Values estimated by a neural network for known or invented materials.

ML-r²SCAN predicts that the (100) surface of TaCoAl (#74) has a surface energy σ of 2.7 J/m².

ML-r²SCAN gives the (210) surface of AgInGa4Se8 (#216) a surface energy σ of 0.3 J/m².

ML-r²SCAN gives the (112) surface of Li4Th3Ti6Ge9 (#71) a surface energy σ of 1.3 J/m².

ML-r2SCAN+rVV10 gives the (111) surface of Ba2MgSnS4 (#10) a surface energy σ of 0.4 J/m².

ML-r2SCAN+rVV10 gives the (010) surface of Be4SeS3 (Pmn21) a surface energy σ of 0.7 J/m².

ML-r²SCAN predicts that the (101) surface of Ca2LaSiN (P4/mbm) has a surface energy σ of 1.0 J/m².

ML-r2SCAN+rVV10 predicts that the (010) surface of Na2HfGeTe4 (#13) has a surface energy σ of 0.4 J/m².

ML-r2SCAN+rVV10 gives the (001) surface of Si4O7Se (#2) a surface energy σ of 0.5 J/m².